Surrogate-model predictions

polar orthorhombic HfO2, nearest-neighbour pair of one Sr atom in place of a host Hf atom and one W atom in place of a host Hf atom / ML-predicted HSE06 / complex binding energy, Sr_Hf(-2) + W_Hf(-1) → Sr_Hf–W_Hf(-3) -0.11 eV